Machine-learning estimates for real and hypothetical materials:

With ML-RPBE, we obtain for the (11-1) surface plane of Y₂CuZn₂ (space group C2/m) an adsorption energy of H by RPBE of -0.59 eV.
With ML-RPBE, we obtain for the (010) surface plane of Hf₂MnC₄ (space group Ibam) an adsorption energy of N by RPBE of -0.03 eV.
Calculations on the (001) surface plane of CaSiO₃ (space group P2₁/m) with an ML model of the study of adsorption in HSE06 (starting from r2SCAN's structures) yield an adsorption energy of CO by HSE06 of 0.03 eV.
Calculations on the (210) surface plane of Nb₃Ru (space group Pm-3n) with ML-RPBE yield an adsorption energy of O by RPBE of -2.26 eV.
Calculations on the (111) surface plane of Y₂MgNi₄Ga₃ (space group P-4m2) with ML-RPBE yield an adsorption energy of H by RPBE of -0.61 eV.
With an ML model of the study of adsorption in HSE06 (starting from r2SCAN's structures), we obtain for the (100) surface plane of YbCo₂P₁₂Rh₂ (space group Im-3) an adsorption energy of NH3 by HSE06 of -1.12 eV.
With an ML model of the study of adsorption in HSE06 (starting from r2SCAN's structures), we obtain for the (130) surface of Th3SiN (space group Cmcm) an adsorption energy of OH by HSE06 of -2.35 eV.
With ML-DFT-r2SCAN, we obtain for the (01-12) surface of Ti9Sb6N16 (space group R3) an adsorption energy of H by r2SCAN of -0.68 eV.
Calculations on the (010) surface plane of Fe₂(PO₄)Cl (space group C2/c) with ML-RPBE yield an adsorption energy of NH2 by RPBE of 0.14 eV.
With an ML model of the study of adsorption in HSE06 (starting from r2SCAN's structures), we obtain for the (0001) surface of LuMgB (space group P-3m1) an adsorption energy of CO by HSE06 of -1.29 eV.
With ML-DFT-r2SCAN, we obtain for the (111) surface of Cu8Zn3Ga3Ag10 (space group P2) an adsorption energy of H by r2SCAN of -0.12 eV.
With ML-DFT-r2SCAN, we obtain for the (01-11) surface plane of PrVZnRuAu₂ (space group P-3m1) an adsorption energy of N by r2SCAN of -1.08 eV.
With ML-DFT-r2SCAN, we obtain for the (100) surface of IrAs2 (space group C2/c) an adsorption energy of H2O by r2SCAN of -0.59 eV.
Calculations on the (011) surface plane of RbCuTe₃ (space group P2₁/c) with an ML model of the study of adsorption in HSE06+D4 (starting from r2SCAN's structures) yield an adsorption energy of S by HSE06+D4 of 0.25 eV.
Calculations on the (110) surface plane of Ni₂PtSi₆ (space group Immm) with ML-RPBE yield an adsorption energy of CO by RPBE of -0.55 eV.
Calculations on the (10-12) surface of Cu3P (space group P-31m) with ML-RPBE yield an adsorption energy of OH by RPBE of 0.12 eV.